Approximate values from a learned model for real and hypothetical materials (not first-principles results):

| compound | space group | case | theory | remark | acceptor ionization energy (0/-) [eV] |
|---|---|---|---|---|---|
| Sb4Se5S | P-1 | Sb vacancy | ML-HSE06 | further charges may be stable | 0.3 |